Predictions of a model fitted to DFT for materials that may not exist.

Calculations on the (112) surface of La11Ge10 (space group I4/mmm) with ML-DFT (r2SCAN) yield a γ_surf of 0.92 J m-2.
With ML-DFT (r2SCAN), we obtain for the (001) surface plane of orthorhombic zinc tantalum nitride Zn2TaN3 (space group #63) a γ_surf of 1.04 J m-2.
Calculations on the (102) surface plane of tetragonal Ge5Hf2Ta3Re10 (space group #139) with ML-DFT (r2SCAN) yield a γ_surf of 2.72 J m-2.
With ML-DFT (r2SCAN), we obtain for the (213) surface of Sr5SnGe2 (space group I4/mcm) a γ_surf of 0.66 J m-2.
Calculations on the (10-1) surface of Bi2SeS2 (space group C2/m) with ML-DFT (r2SCAN) yield a γ_surf of 0.17 J m-2.
With ML-DFT (r2SCAN), we obtain for the (100) surface plane of tetragonal LiHgPb2 intermetallic (space group #99) a γ_surf of 0.36 J m-2.
Calculations on the (001) surface plane of tetragonal zirconium lanthanum nitride ZrLaN2 (space group #141) with ML-DFT (r2SCAN) yield a γ_surf of 0.93 J m-2.
Calculations on the (0001) surface plane of rhombohedral cesium uranium sulfide CsUS2 (space group #166) with ML-r2SCAN+rVV10 yield a γ_surf of 0.50 J m-2.